All values below are estimates from a machine-learned model of what the named method would give, not calculations or measurements. Some random noise has been added.

Modelling In on Si's site next to interstitial Nb in diamond cubic Si (Fd-3m) with ML-estimated HSE06, one finds that the binding energy (positive if they attract) (between neutral defects) is 1.7 eV.
In ML-estimated HSE06, the pairing energy (neutral pair from neutral constituents, positive = bound) associated with an Al–Au defect pair (Al<sub>i</sub>–Au<sub>Si</sub>) in zincblende GeSi (F-43m, no. 216, an ordered alloy) is about 2.1 eV.
ML-estimated HSE06 | Bi on Si's site next to Y on Si's site in diamond cubic Si (Fd-3m) | binding energy (positive if they attract) (between neutral defects) | 2.1 eV
The binding energy (positive if they attract) (between neutral defects) for Cd on Si's site next to Hf on Ge's site in zinc-blende SiGe (F-43m, an ordered alloy), according to ML-estimated HSE06, is 0.48 eV.
We report the ML-estimated HSE06 total neutral-cluster binding energy for the vacancy-centred AsAl2V cluster in diamond-cubic germanium as about 2.43 eV.
